Approximate values from a learned model for possibly hypothetical materials (not calculations).

[ML-r2SCAN+U shifted to the HSE06 gap] MnCoF5 in P-1: predicted offset of the absorption onset above the band gap = 0.09 eV
[ML-r2SCAN shifted to the HSE06 gap] Ba6YAlP2O6 in C2/m: predicted offset of the absorption onset above the band gap = 0.13 eV
[ML-r2SCAN+rVV10 shifted to the HSE06 gap] Bi3SiS6 in P-1: predicted offset of the absorption onset above the band gap = 0.34 eV
[ML-r2SCAN shifted to the HSE06 gap] Cs2SrCeO4 in P2/m: predicted offset of the absorption onset above the band gap = 0.35 eV
[ML-r2SCAN+rVV10 shifted to the HSE06 gap] (H3O)ZnCl3 in Pnma: predicted offset of the absorption onset above the band gap = 0.13 eV
[ML-r2SCAN shifted to the HSE06 gap] AgZn2InS4 in Pmn21: predicted offset of the absorption onset above the band gap = 0.08 eV
[ML-r2SCAN shifted to the HSE06 gap] YP5O14 in C2/c: predicted offset of the absorption onset above the band gap = 0.65 eV
[ML-r2SCAN+U shifted to the HSE06 gap] MgCrHf(PO4)3 in Pm: predicted offset of the absorption onset above the band gap = 0.15 eV